Read every value below as a machine-learned estimate of what the stated method would give, not as a calculation or measurement. Some random noise has been added.

Property: complex binding energy (positive if bound) for neutral pair from neutral constituents; system: a Cr interstitial defect next to In-site Mo in zinc-blende indium monophosphide (#216); estimated HSE06 value: 1.4 eV.
The estimated HSE06 value of the binding energy (positive if they attract) (between neutral defects) for a vacancy of Be next to Ge on Be's site in wurtzite BeO (P63mc) is 7.1 eV.
Based on estimated r2SCAN, the energy of segregation (dopant at the optimal interface site minus dopant in the semiconductor) for the Ta (bcc)/Si(110) heterointerface hosting a single Zn interstitial (remark: an idealized interface) is estimated at -2.4 eV.
For substitutional Ru on the B site adjacent to a B vacancy in h-boron nitride (P63/mmc, hexagonal), estimated HSE06 gives the pairing energy (positive means attraction) for neutral pair from neutral constituents as 3.8 eV.
The estimated HSE06 data give the pairing energy (neutral pair from neutral constituents, positive = bound) for the bismuth–gold complex (Bi<sub>C</sub>–Au<sub>i</sub>) in 3C-silicon carbide (F-43m, no. 216) as 1.2 eV.
This section concerns a substitutional palladium atom adjacent to palladium in an interstitial position in germanium (Ge), whose binding energy Eb for neutral pair from neutral constituents (energy cost of separating the pair) in estimated HSE06 is 1.6 eV.
For a cluster of two C and two Be substituted next to a vacancy in silicon-I, we find the estimated HSE06 total binding energy (energy released on assembling the neutral cluster from isolated neutral defects) to be 3.7 eV.
Based on estimated HSE06, the pair binding energy for neutral defects (energy released on pairing) for Ti on Si's site next to interstitial Na in Si2N2O (Cmc21) is estimated at 1.3 eV.
Estimated HSE06 | a defect pair of a Bi substitutional on Be and a Bi substitutional on O in wurtzite BeO (P63mc, hexagonal) | binding energy (positive if they attract) (between neutral defects) | 2.96 eV
Using estimated HSE06, we find that the binding energy (positive if they attract) (between neutral defects) for the Ca_Ge–N_i complex in diamond-cubic Ge (Fd-3m) is 2.3 eV.
Method: estimated HSE06; property: pairing energy for neutral defects (isolated defects minus complex); structure: a complex of Fe at an interstitial site and a P dopant on an O site in cubic scandium oxide (Ia-3, cubic); value: 3.6 eV.
